Q: What does ML-DFT (r2SCAN) give for AgBiTiS₄ [Imma] (at 300 K)?
A: The lattice thermal conductivity in 100 nm grains is 0.99 W/(m K).

Task: estimate the ML-DFT (r2SCAN) result for Y₁₀Mg₃Al₈V₂Ga₁₀Ni₁₂ [C2/m] (remark: probably metallic, and in good metals electrons carry most of the heat).
Answer: minimum lattice thermal conductivity 0.99 W/(m K)

Q: What does ML-r²SCAN shifted to the HSE06 gap give for Ca2(BO3)I [P21/m]?
A: The refractive index at long wavelengths is 1.80.

Task: estimate the ML-DFT (r2SCAN) result for SrCuUO6 [P-31c].
Answer: predicted least direct gap 1.03 eV

Q: What does ML-DFT (r2SCAN) give for SmZn₃In₆CoAg [P1̄]?
A: The Debye temperature is 231 K.

Q: What does ML-DFT (r2SCAN) give for ScGaAl [P1]?
A: The interband ε2 (1 eV) is 39.2.

Task: estimate the ML-DFT (r2SCAN) result for Sr₂BiNbO₆ [Pn3̄].
Answer: volume 14.9 Å³/atom

Q: What does ML-DFT (r2SCAN) give for the (100) surface of Zn2TiO4 [F-43m]?
A: The tensile surface stress averaged over directions is -0.08 N/m.